Estimated by a model fitted to DFT

ML-predicted r²SCAN+rVV10 gives C2/m CoGe(100) on F-43m CdSe(110) (remark: this method failed a lab check: work of separation) an interfacial work of separation of 1.01 J/m².
ML-predicted r²SCAN+rVV10 predicts that YGe3(021) covered by HfSi2(010) has an interfacial work of separation of 2.51 J/m².
ML-predicted r²SCAN+rVV10 predicts that As2Te3(100) covered by Ta2C(0001) (remark: this method failed a lab check: work of separation) has an interfacial work of separation of 3.02 J/m².
ML-predicted r²SCAN+rVV10 predicts that ScTaO4(110) covered by TaB2(10-11) (remark: this method failed a lab check: work of separation) has an interfacial work of separation of 0.97 J/m².
ML-predicted r²SCAN+rVV10 predicts that KYS2(10-14) covered by TiAlN2(001) [rock salt (100)] (remark: this method failed a lab check: work of separation) has an interfacial work of separation of 0.87 J/m².
ML-predicted r²SCAN+rVV10 predicts that Bi2Te3(0001) covered by ErMg(100) (remark: this method failed a lab check: work of separation) has an interfacial work of separation of 2.34 J/m².
ML-predicted r²SCAN+rVV10 gives Zr2InN(10-10) covered by Ta2Ni(211) an interfacial work of separation of 2.68 J/m².
ML-predicted r²SCAN+rVV10 predicts that YB6(111) covered by V2AlC(0001) has an interfacial work of separation of 4.38 J/m².
ML-predicted r²SCAN+rVV10 predicts that FeP2(010) covered by Zr2Si(001) (remark: this method failed a lab check: work of separation) has an interfacial work of separation of 3.51 J/m².
ML-predicted r²SCAN+rVV10 gives P63/mmc Tl(10-11) on Fm-3m Rh2P(111) an interfacial work of separation of 1.79 J/m².
ML-predicted r²SCAN+rVV10 predicts that F-43m BP(111)A on Fd-3m C(111) has an interfacial work of separation of 5.2 J/m².
ML-predicted r²SCAN+rVV10 predicts that TbZn(111) covered by SrMg(100) has an interfacial work of separation of 1.74 J/m².
ML-predicted r²SCAN+rVV10 predicts that Im-3m Li(100) on Im-3m Ir3Ge7(110) has an interfacial work of separation of 2.37 J/m².
ML-predicted r²SCAN+rVV10 gives ZnF2(110) covered by Y2GeO5(20-1) an interfacial work of separation of 1.21 J/m².
ML-predicted r²SCAN+rVV10 gives VIr3(100) covered by Ni3Sn4(100) an interfacial work of separation of 4.14 J/m².
ML-predicted r²SCAN+rVV10 predicts that Ti3AlN(100) covered by Zr3Te(100) has an interfacial work of separation of 2.86 J/m².
ML-predicted r²SCAN+rVV10 gives P63/mmc Tm(0001) on Pm-3m BaZrO3(100) (remark: this method failed a lab check: work of separation) an interfacial work of separation of 2.05 J/m².
ML-predicted r²SCAN+rVV10 gives C2/c YNbO4(010) on Fm-3m K2Pt(110) an interfacial work of separation of 0.73 J/m².
ML-predicted r²SCAN+rVV10 gives CuS2(100) covered by ThSe(100) an interfacial work of separation of 3.28 J/m².
ML-predicted r²SCAN+rVV10 predicts that SrNiF6(11-20) covered by NbP(101) (remark: this method failed a lab check: work of separation) has an interfacial work of separation of 3.06 J/m².
ML-predicted r²SCAN+rVV10 gives Al(111) on ZrN(001) (remark: this method has passed no lab check, and failed one on pairs that react) an interfacial work of separation of 1.82 J/m².
ML-predicted r²SCAN+rVV10 gives MoO3(100) covered by FeAs2(010) an interfacial work of separation of 0.4 J/m².
ML-predicted r²SCAN+rVV10 gives P-31m Ta2N(11-2-1) on Cmc21 Mg2PN3(100) (remark: this method failed a lab check: work of separation) an interfacial work of separation of 1.47 J/m².
ML-predicted r²SCAN+rVV10 gives Ga(111) covered by WSi2(101) an interfacial work of separation of 2.28 J/m².